Estimates, from a fitted model

Columns: ML-estimated formation enthalpy [eV/atom]; ML-estimated total thermal conductivity [W/(m K)]
ZnP | -0.30, 3.11
GeSO4 | -1.54, 3.99
GdH1.2F0.3 | -1.19, 3.86
NCl | 0.16, 2.20
LaGd3I12 | -1.62, 0.52
CdSi | 0.09, 24.3
Y0.02Gd0.98CoO2.968 | -2.60, 4.97
BeH3Na (No. 62) | -0.21, 5.5
Gd2Cu3 | -0.21, 16.3
CuY2 | -0.19, 7.3
YbFe3 | -0.05, 13.2
NiSiCoS4 | -0.64, 2.25
NbAl1.41Cu0.59 | -0.43, 26.0
Pr5Sn3 (No. 193) | -0.79, 1.42
Al3Co | -0.40, 9.1
MoPb2O6 | -1.53, 1.65
CrSe3 | -0.49, 2.48
K2RuO3 | -1.53, 2.41
MoSi | -0.42, 24.8
InRu2 | 0.09, 12.1
Zn14Si5O24 | -2.32, 7.0
Cu2Ga | -0.10, 96
iron monochloride (FeCl) | -0.83, 3.18
BaCu2Hg2O4 (No. 125) | -1.11, 1.20
Ru0.5Rh0.5S1.97 | -0.61, 11.3
ClO3F | -0.29, 1.61
GePt2Fe | -0.35, 8.9
Nd4In3Ag9Te6S9 | -0.90, 0.425
YbSe13 | -0.25, 0.92
H7RuAs4 | -0.03, 2.75
RbCS3 | -0.54, 1.18
RbKO | -1.24, 1.47